# Estimates from a network trained on simulations for known or invented materials (not simulated directly)

| crystal | space group | theory | remark | result |
|---|---|---|---|---|
| ordered Tl7GaTe1.5Se10.5 | C2/c, no. 15 | ML-HSE06 hybrid DFT | - | ε_inf 10.4 |
| amorphous Ti45Al36Zr19 oxide | - | ML-r2SCAN+rVV10 | a learned potential made the glass | ρ 4.05 g/cm³ |
| K2CdSiTe2S2 | C2, no. 5 | ML-r2SCAN meta-GGA | - | direction-averaged phonon thermal conductivity of the isotopically pure crystal at 300 K from the Boltzmann transport equation with r2SCAN 0.61 W/m-K |
| (110)-oriented ordered Hg0.5Zn0.5SiP2 surface | I-4, no. 82 | ML-r2SCAN meta-GGA | - | surface energy σ 0.84 J/m2 |